Estimated by a model fitted to DFT

Task: estimate the ML-estimated r²SCAN+rVV10 result for a BaHI(001)/SrMoO₄(001) junction.
Answer: work of separation 0.24 J/m^2

Task: estimate the ML-estimated r²SCAN+rVV10 result for a bcc W(110)/Nb₄N₅(100) junction.
Answer: work of separation 3.18 J/m^2

Task: estimate the ML-estimated r²SCAN+rVV10 result for an Yb(110)/Li₂Se(111) junction (remark: this method failed a lab check: work of separation).
Answer: work of separation 0.64 J/m^2

Task: estimate the ML-estimated r²SCAN+rVV10 result for a Zr(10-11)/CuAl₂(211) junction.
Answer: work of separation 3.43 J/m^2

Task: estimate the ML-estimated r²SCAN+rVV10 result for a Rb₂HgO₂(001)/Xe(100) junction.
Answer: work of separation 0.1 J/m^2

Q: What does ML-estimated r²SCAN+rVV10 give for a LuS(100)/Cr₃C₂(100) junction?
A: The work of separation is 2.87 J/m^2.

Q: What does ML-estimated r²SCAN+rVV10 give for a Mo₃B₂(110)/NdOBr(001) junction (remark: this method failed a lab check: work of separation)?
A: The work of separation is 0.58 J/m^2.

Task: estimate the ML-estimated r²SCAN+rVV10 result for an Y₃Ge₄(001)/WN(10-10) junction.
Answer: work of separation 1.84 J/m^2

Task: estimate the ML-estimated r²SCAN+rVV10 result for a BaGeF₆(11-20)/PtS₂(0001) junction.
Answer: work of separation 0.21 J/m^2

Q: What does ML-estimated r²SCAN+rVV10 give for I41/amd Sn(100) on Fm-3m ZrN(100)?
A: The work of separation is 1.42 J/m^2.

Q: What does ML-estimated r²SCAN+rVV10 give for the Na(110)/Pt-ended PtCoO₂(0001) interface (remark: this method has passed no lab check, and failed one on pairs that react)?
A: The work of separation is 2.32 J/m^2.

Q: What does ML-estimated r²SCAN+rVV10 give for a LuPd(110)/Cu₂HgGeS₄(103) junction (remark: this method failed a lab check: work of separation)?
A: The work of separation is 2.15 J/m^2.

Task: estimate the ML-estimated r²SCAN+rVV10 result for a MnPt(001)/MoSi₂(001) junction.
Answer: work of separation 3.55 J/m^2

Task: estimate the ML-estimated r²SCAN+rVV10 result for a Li(110)/V₂B₃(010) junction.
Answer: work of separation 2.45 J/m^2

Task: estimate the ML-estimated r²SCAN+rVV10 result for a Cu(111)/V(111) junction.
Answer: work of separation 3.83 J/m^2

Task: estimate the ML-estimated r²SCAN+rVV10 result for a MgPd(100)/Cu₂MgSiS₄(010) junction (remark: this method failed a lab check: work of separation).
Answer: work of separation 1.21 J/m^2

Q: What does ML-estimated r²SCAN+rVV10 give for a TiRu(110)/PtGe₂(110) junction?
A: The work of separation is 3.46 J/m^2.

Task: estimate the ML-estimated r²SCAN+rVV10 result for the Hf(0001)/TiB(210) interface (remark: this method has passed no lab check, and failed one on pairs that react).
Answer: work of separation 3.94 J/m^2

Task: estimate the ML-estimated r²SCAN+rVV10 result for a Nb₃Ge(110)/NbAs(103) junction.
Answer: work of separation 3.35 J/m^2

Task: estimate the ML-estimated r²SCAN+rVV10 result for Pm-3m TbZn(110) on Fd-3m Pd13Te3(100).
Answer: work of separation 3.37 J/m^2

Task: estimate the ML-estimated r²SCAN+rVV10 result for a NiSi₂(111)/AlTaO₄(010) junction (remark: this method failed a lab check: work of separation).
Answer: work of separation 1.08 J/m^2

Task: estimate the ML-estimated r²SCAN+rVV10 result for a V₅Si₃(101)/W₂C(010) junction.
Answer: work of separation 5.76 J/m^2

Task: estimate the ML-estimated r²SCAN+rVV10 result for a NdHg(110)/Pt₅Se₄(001) junction.
Answer: work of separation 2.34 J/m^2

Task: estimate the ML-estimated r²SCAN+rVV10 result for the Re(0001)/MgCO₃(10−14) interface (remark: this method failed a lab check: a work of adhesion's change between two substrates).
Answer: work of separation 0.68 J/m^2

Task: estimate the ML-estimated r²SCAN+rVV10 result for P63/mmc Re(10-11) on C2/c Nb2O5(100) (remark: this method failed a lab check: work of separation).
Answer: work of separation 2.1 J/m^2

Task: estimate the ML-estimated r²SCAN+rVV10 result for the Ag(001)/Sr-ended SrZrO₃(101) interface (remark: this method failed a lab check: a work of adhesion's change between two substrates).
Answer: work of separation 0.74 J/m^2

Task: estimate the ML-estimated r²SCAN+rVV10 result for a V₃Ge(100)/BaZrN₂(001) junction (remark: this method failed a lab check: work of separation).
Answer: work of separation 1.74 J/m^2

Q: What does ML-estimated r²SCAN+rVV10 give for a TiSi₂(010) [Cmcm]/HfIr₃(100) junction?
A: The work of separation is 5.56 J/m^2.

Q: What does ML-estimated r²SCAN+rVV10 give for a Zn(0001)/Nb(100) junction?
A: The work of separation is 3.1 J/m^2.

Task: estimate the ML-estimated r²SCAN+rVV10 result for Pnma CaZrO3(010) on Amm2 BaTiO3(010).
Answer: work of separation 1.38 J/m^2

Q: What does ML-estimated r²SCAN+rVV10 give for a SnS₂(0001)/RbN₃(100) junction?
A: The work of separation is 0.26 J/m^2.

Q: What does ML-estimated r²SCAN+rVV10 give for a LiGa(111)/Sr₃V₂O₈(0001) junction (remark: this method failed a lab check: work of separation)?
A: The work of separation is 0.99 J/m^2.